Machine-learning estimates, not calculations

HfO2 in Pca21, complex of a Lu_Hf substitution and a Ni interstitial
functional: surrogate HSE06
charge-neutral pair binding energy: 3.08 eV